Surrogate-model predictions

At the ML-estimated r²SCAN+rVV10 level, a Si (100)/ZnAl2Se4 (100) junction shows a work of separation of 1.2 J m⁻². At the ML-estimated r²SCAN+rVV10 level, a PtIn2 (111)/Pd (100) junction shows a work of separation of 2.8 J m⁻². At the ML-estimated r²SCAN+rVV10 level, Cu(001) on SiO2(001) (α-cristobalite structure) (remark: this method failed a lab check: a work of adhesion's change between two substrates) shows a work of separation of 1.6 J m⁻². At the ML-estimated r²SCAN+rVV10 level, a Ti9Se2 (010)/PdCu3 (110) junction shows a work of separation of 2.7 J m⁻². At the ML-estimated r²SCAN+rVV10 level, a Tm2O3 (110)/tetragonal HfO2 (100) junction shows a work of separation of 3 J m⁻². At the ML-estimated r²SCAN+rVV10 level, a NiAs (10-10)/tetragonal BaTiO3 (210) junction (remark: this method failed a lab check: work of separation) shows a work of separation of 0.8 J m⁻². According to ML-estimated r²SCAN+rVV10, Ba (110) bonded to Ga2O3 (010) (β-gallia type) (remark: this method failed a lab check: a work of adhesion's change between two substrates) has a work of separation of 2.8 J m⁻². At the ML-estimated r²SCAN+rVV10 level, a Nb3Sn (111)/TiGa3 (001) junction shows a work of separation of 3.3 J m⁻². At the ML-estimated r²SCAN+rVV10 level, Fm-3m LaN(100) on R-3c Al2O3(11-23) shows a work of separation of 2.2 J m⁻². At the ML-estimated r²SCAN+rVV10 level, a BAs (111)B/Mg3Sb2 (0001) junction shows a work of separation of 1 J m⁻². At the ML-estimated r²SCAN+rVV10 level, a TiB (001)/Ti2AlN (0001) junction shows a work of separation of 4.9 J m⁻². At the ML-estimated r²SCAN+rVV10 level, a Mo (110)/Hf2Si (001) junction shows a work of separation of 4.6 J m⁻².